Estimates for ideal, clean interfaces

According to ML-predicted r²SCAN+rVV10, Fm-3m Ag(110) on Pm-3m Ti3AlN(110) has a work per unit area to separate the interface into two free surfaces of 3.75 J/m^2.

At the ML-predicted r²SCAN+rVV10 level, PtGe(101)/MgF2(110) (remark: this method failed a lab check: work of separation) shows a work per unit area to separate the interface into two free surfaces of 0.42 J/m^2.

At the ML-predicted r²SCAN+rVV10 level, PrOI(001)/RuSi(100) shows a work per unit area to separate the interface into two free surfaces of 0.45 J/m^2.

According to ML-predicted r²SCAN+rVV10, Po(100)/HfIr3(111) has a work per unit area to separate the interface into two free surfaces of 2.22 J/m^2.

According to ML-predicted r²SCAN+rVV10, monoclinic MoO2(10-1)/BaMoO3(111) has a work per unit area to separate the interface into two free surfaces of 3.16 J/m^2.

According to ML-predicted r²SCAN+rVV10, Pm-3m SrTiO3(100) on Pnnm RuAs2(101) has a work per unit area to separate the interface into two free surfaces of 1.07 J/m^2.

At the ML-predicted r²SCAN+rVV10 level, PdCu3(110)/Hf3Si2(110) shows a work per unit area to separate the interface into two free surfaces of 4.42 J/m^2.

At the ML-predicted r²SCAN+rVV10 level, VTc(110)/VS4(11-1) (remark: this method failed a lab check: work of separation) shows a work per unit area to separate the interface into two free surfaces of 2.99 J/m^2.

According to ML-predicted r²SCAN+rVV10, ThOSe(001)/FeAs2(101) has a work per unit area to separate the interface into two free surfaces of 1.13 J/m^2.

According to ML-predicted r²SCAN+rVV10, Pm-3m PrCd(111) on P4/nmm CaHI(001) (remark: this method failed a lab check: work of separation) has a work per unit area to separate the interface into two free surfaces of 0.32 J/m^2.

At the ML-predicted r²SCAN+rVV10 level, Cu6Sn5(001)/ZnAl2Se4(100) (remark: this method failed a lab check: work of separation) shows a work per unit area to separate the interface into two free surfaces of 0.46 J/m^2.

At the ML-predicted r²SCAN+rVV10 level, Pm-3m TbZn(100) on Cmcm InI(010) (remark: this method failed a lab check: work of separation) shows a work per unit area to separate the interface into two free surfaces of 1.82 J/m^2.